Estimated by a model fitted to DFT

ML-r2SCAN+rVV10 predicts that Pt3Ge2(101) [Pnma] with a MnAl(201) [P4/mmm] overlayer has a work of separation of 3.11 J/m².
ML-r2SCAN+rVV10 predicts that TiAl3(101) [I4/mmm] with a Nb2B3(111) [Cmcm] overlayer has a work of separation of 3.54 J/m².